Estimates for ideal, clean interfaces

With estimated r2SCAN+rVV10, we obtain for hexagonal MoC (10-10) with a tetragonal Nb₃B₂ (111) overlayer a W_sep of 5.1 J m-2.
With estimated r2SCAN+rVV10, we obtain for D022 NbGa₃ (001) with a hexagonal WC (11-20) overlayer a W_sep of 3.8 J m-2.
Calculations on P4/mmm FePd(001) on P4/mmm CoPt(001) with estimated r2SCAN+rVV10 yield a W_sep of 6 J m-2.
With estimated r2SCAN+rVV10, we obtain for Pm-3m MgAg(100) on R-3m YOF(0001) (remark: this method failed a lab check: work of separation) a W_sep of 0.8 J m-2.
With estimated r2SCAN+rVV10, we obtain for C2/m TaSb2(001) on Pnma Ca2GeO4(100) (remark: this method failed a lab check: work of separation) a W_sep of 1.2 J m-2.
With estimated r2SCAN+rVV10, we obtain for Pnma NiGe(001) on Pnma Pt2Ge3(001) a W_sep of 3.1 J m-2.
With estimated r2SCAN+rVV10, we obtain for I41/amd Mo2N(100) on Fm-3m ThP(100) a W_sep of 2.4 J m-2.
Calculations on Al (001)/ZnO (11−20) with estimated r2SCAN+rVV10 (remark: this method failed a lab check: a work of adhesion's change between two substrates) yield a W_sep of 1.9 J m-2.
With estimated r2SCAN+rVV10, we obtain for tetragonal K₂PtCl₄ (100) with a bcc W (111) overlayer (remark: this method failed a lab check: work of separation) a W_sep of 0.8 J m-2.
Calculations on P63/mmc Nb2AlC(0001) on I-42d CuAlTe2(103) with estimated r2SCAN+rVV10 (remark: this method failed a lab check: work of separation) yield a W_sep of 2.8 J m-2.
With estimated r2SCAN+rVV10, we obtain for TiN (001)/NaF (110) (remark: this method failed a lab check: a work of adhesion's change between two substrates) a W_sep of 0.7 J m-2.
Calculations on cubic TiIr₃ (100) with a hexagonal Pt₂Si₃ (10-10) overlayer with estimated r2SCAN+rVV10 yield a W_sep of 4.3 J m-2.
Calculations on half-Heusler LiZnN (110) with a HfO₂ (010) [Pbca] overlayer with estimated r2SCAN+rVV10 yield a W_sep of 1.1 J m-2.
Calculations on B2 YAg (110) with a tetragonal Hf₂Ge (101) overlayer with estimated r2SCAN+rVV10 yield a W_sep of 2.4 J m-2.
Calculations on orthorhombic Ag₂BaSnS₄ (001) with a cubic Mo₃Si (100) overlayer with estimated r2SCAN+rVV10 (remark: this method failed a lab check: work of separation) yield a W_sep of 2.4 J m-2.
Calculations on hexagonal Dy (10-10) with a rock-salt HoAs (100) overlayer with estimated r2SCAN+rVV10 yield a W_sep of 1.6 J m-2.